Fm-3m NaF(100) on Cmc21 Bi2GeO5(100) by ML-r2SCAN+rVV10 with HSE06 band edges -> valence band offset (NaF relative to Bi2GeO5) -2.07 eV
LaYVPO8(10-1) surface [P2], from the bulk band edges by ML-r2SCAN -> IP 7.53 eV
Ag3Mn(PO4)2 [P-1] by ML-HSE06 -> high-frequency dielectric constant ε∞ 3.80
amorphous Al79Si21 oxynitride with 24% N by ML-r2SCAN (remark: a learned potential made the glass) -> energy of formation per atom -2.57 eV atom⁻¹
CsSbCl4F2(100) surface [P4_2/m] by ML-r2SCAN+rVV10 -> IP 7.87 eV
BaMg(TeO3)2(310) surface [Pnma], from the bulk band edges by ML-HSE06 -> IP 6.49 eV
HfAsSbSe glass (atomic ratio Hf:As:Sb:Se = 54:8:15:23) by ML-r2SCAN+D3 (remark: a learned potential made the glass) -> energy of formation per atom -1.35 eV atom⁻¹
AgAl3As2Te2 [Cmm2] by ML-r2SCAN+rVV10 -> shear modulus 26.0 GPa
PtAu2MoO6 [C2/c] by ML-r2SCAN (remark: without LO-TO splitting) -> highest-frequency Γ mode without LO–TO splitting 831 cm-1
ML GaS/Pt(111) interface by ML-r2SCAN+rVV10 -> rigid work of separation 0.82 J/m²
Mg7Sc12Bi2Te [P21/m] by ML-r2SCAN -> predicted bandgap 0.00 eV
Ag2MgSnSe4 [P321] by ML-r2SCAN -> optical dielectric constant calculated with r2SCAN 7.87